Learned estimates of DFT results for materials that may not exist

1. fcc aluminium, dilute solid solution of barium: ML-DFT-r2SCAN E_sol relative to the pure solute element 3.2 eV
2. NbMg2 (I4/mmm): ML-DFT-r2SCAN elastic shear modulus 39 GPa
3. SiCl3 (C2/m): ML-r2SCAN+rVV10 predicted bandgap energy 5.5 eV
4. BiLaO3 (Pcca), (010)-oriented surface: ML-RPBE hydrogen adsorption energy calculated with the RPBE functional 0.5 eV
5. a-Ga2O3-ZrO2-Nb2O5 (molar ratio 36.1:49.6:14.3): ML-r2SCAN+rVV10 (remark: a learned potential made the glass) density ρ 5.1 g/cm³
6. Ca2YVO6 (C2/m): ML-DFT-r2SCAN elastic shear modulus 66 GPa
7. a-SiO2-MgO (molar ratio 74:26): an ML model of a learned potential density ρ 2.3 g/cm³
8. P63/mmc AuSn(10-10) on P4/nmm LaOF(001), fit 3: ML-r2SCAN+rVV10 with HSE06 band edges (remark: this method failed a lab check) n-type Schottky barrier height 3.3 eV